Estimated by a model fitted to DFT

α-quartz SiO2, single Si vacancy directly beside Mg at a site normally held by Si by ML-predicted HSE06 => charge-neutral pair binding energy 3.58 eV